According to ML-HSE06 + spin-orbit coupling, Al0.5625Ga0.4375As/In0.25Al0.75As0.625P0.375 on AlAs(001) (remark: this method failed a lab check) has a conduction-band edge of In0.25Al0.75As0.625P0.375 above that of Al0.5625Ga0.4375As of -0.20 eV. At the ML-HSE06 + spin-orbit coupling level, the Al0.375Ga0.625As0.1875Sb0.8125/InP0.3125As0.6875 heterojunction, pseudomorphic on InP(001) (remark: this method failed a lab check) shows a conduction-band edge of InAs0.6875P0.3125 above that of Al0.375Ga0.625As0.1875Sb0.8125 of -1.00 eV.